ML estimates (not simulated directly).

With ML-r2SCAN, we obtain for Na2GaBO4 in P-1 a static k value of 7.
With ML-HSE06, we obtain for NiMoO4 in P2/c a static k value of 16.
Calculations on MgZn₃O₄ in Cm, No. 8 with ML-r2SCAN yield a static k value of 8.
Calculations on RbNaCoMnSe3 in P21/m with ML-r²SCAN and r²SCAN+rVV10 yield a static k value of 9.